crystal; symmetry; theory; atomisation energy per atom including spin-orbit effects [eV/atom]
Ni4Si3; I-43d; ML-DFT (r2SCAN); 4.97
YCsGeCl₆; R3, no. 146; ML-r2SCAN+rVV10; 3.91